At the ML-r2SCAN+rVV10 level, a cubic GaN(110)/trigonal Si3N4(10-10) junction shows a closest atomic contact across the interface of 1.74 Å.
According to ML-r2SCAN+rVV10, Cmcm BaPdS2(110) on P21/c La2SiO5(010), fit 2 has a closest atomic contact across the interface of 2.52 Å.
According to ML-r2SCAN+rVV10, F-43m CdSe(110) on Cmc21 Si2N2O(110) has a closest atomic contact across the interface of 2.16 Å.
At the ML-r2SCAN+rVV10 level, a rhombohedral ZnGeO3(0001)/tetragonal Co2B(110) junction shows a closest atomic contact across the interface of 1.97 Å.
At the ML-r2SCAN+rVV10 level, an orthorhombic ZnSb(001)/tetragonal ZrO2(101) junction shows a closest atomic contact across the interface of 2.01 Å.
At the ML-r2SCAN+rVV10 level, a cubic Cu(110)/tetragonal ThOTe(001) junction shows a closest atomic contact across the interface of 2.55 Å.
According to ML-r2SCAN+rVV10, an orthorhombic CaZrO3(100)/orthorhombic PtSi(011) junction has a closest atomic contact across the interface of 1.65 Å.
At the ML-r2SCAN+rVV10 level, a cubic LaMg2(111)/hexagonal WS2(0001) junction shows a closest atomic contact across the interface of 2.67 Å.
At the ML-r2SCAN+rVV10 level, a cubic TiC(100)/cubic TiCoSb(110) junction shows a closest atomic contact across the interface of 1.95 Å.
According to ML-r2SCAN+rVV10, a cubic PbTiO3(100)/cubic ZnCr2O4(100) junction has a closest atomic contact across the interface of 1.85 Å.
At the ML-r2SCAN+rVV10 level, Pm-3m HfIr3(110) on I-42m Cu2ZnGeS4(110) shows a closest atomic contact across the interface of 2.28 Å.
According to ML-r2SCAN+rVV10, a cubic NbC(100)/tetragonal AlInAs2(100) [zincblende (110)] junction has a closest atomic contact across the interface of 2.12 Å.